Hf$_2$TaAlB$_8$ in P6/mmm, No. 191 by ML-r2SCAN, quasi-harmonic to first order -> r²SCAN orientation-averaged coefficient of linear thermal expansion at room temperature 6.5 ×10⁻⁶ K⁻¹
Ni3Sn in Pm-3m by ML-r2SCAN, quasi-harmonic to first order -> r²SCAN orientation-averaged coefficient of linear thermal expansion at room temperature 12.4 ×10⁻⁶ K⁻¹
Ag$_2$BeSiS$_4$ in I$\bar{4}$, No. 82 by ML-r2SCAN -> orientation-averaged linear expansion coefficient α(300 K) 8.3 ×10⁻⁶ K⁻¹
copper(II) metaarsenite in P4$_2$/mbc, No. 135 by ML-r2SCAN -> orientation-averaged linear expansion coefficient α(300 K) 18.4 ×10⁻⁶ K⁻¹
Ba$_2$Mn$_2$Be$_4$O$_9$ in P$\bar{1}$, No. 2 by ML-r2SCAN, quasi-harmonic to first order -> r²SCAN orientation-averaged coefficient of linear thermal expansion at room temperature 8.9 ×10⁻⁶ K⁻¹
Ca6BiSbN2 in Fm-3m by ML-r2SCAN, quasi-harmonic to first order -> r²SCAN orientation-averaged coefficient of linear thermal expansion at room temperature 13.2 ×10⁻⁶ K⁻¹
Ca$_5$Al$_6$ in Cmmm, No. 65 by ML-r2SCAN -> orientation-averaged linear expansion coefficient α(300 K) 15.9 ×10⁻⁶ K⁻¹
Cs$_2$NaInSb$_2$ in Cmce, No. 64 by ML-r2SCAN+rVV10, quasi-harmonic to first order -> r²SCAN orientation-averaged coefficient of linear thermal expansion at room temperature 23.9 ×10⁻⁶ K⁻¹
GeSb2Se4 in R-3m by ML-r2SCAN+rVV10 -> orientation-averaged linear expansion coefficient α(300 K) 20.1 ×10⁻⁶ K⁻¹
NbCu$_3$Pt$_2$W$_6$ in Fm$\bar{3}$m, No. 225 by ML-r2SCAN, quasi-harmonic to first order -> r²SCAN orientation-averaged coefficient of linear thermal expansion at room temperature 7.0 ×10⁻⁶ K⁻¹
SrSc2O4 in Pnma by ML-r2SCAN -> orientation-averaged linear expansion coefficient α(300 K) 9.4 ×10⁻⁶ K⁻¹
CrGe$_2$ in P6$_2$22, No. 180 by ML-r2SCAN -> orientation-averaged linear expansion coefficient α(300 K) 17.5 ×10⁻⁶ K⁻¹